Estimated by a model fitted to DFT

Within surrogate r²SCAN+rVV10, hexagonal YSi2(11-20)/VFeSb(100) (remark: this method failed a lab check: work of separation) is found to have a work of separation of 2 J m⁻².

Within surrogate r²SCAN+rVV10, GaSb(110)/MgTe2O5(110) is found to have a work of separation of 0.5 J m⁻².

P6222 NbSi2(0001) on Fm-3m Pt(111) was studied in surrogate r²SCAN+rVV10, where its work of separation equals 5.3 J m⁻².

Within surrogate r²SCAN+rVV10, hexagonal YSi2(11-20)/Pd7Se4(010) is found to have a work of separation of 2.6 J m⁻².

Pm-3m ZrIr3(111) on P2/c ZnWO4(110) was studied in surrogate r²SCAN+rVV10 (remark: this method failed a lab check: work of separation), where its work of separation equals 1.9 J m⁻².

body-centered cubic W(110)/Ag2O(110) was studied in surrogate r²SCAN+rVV10 (remark: this method failed a lab check: work of separation), where its work of separation equals 3.8 J m⁻².

Within surrogate r²SCAN+rVV10, TiAl(101)/Cu(111) is found to have a work of separation of 3.5 J m⁻².

Within surrogate r²SCAN+rVV10, Fm-3m Cu(111) on P63/mmc Hf2S(10-10) is found to have a work of separation of 2.5 J m⁻².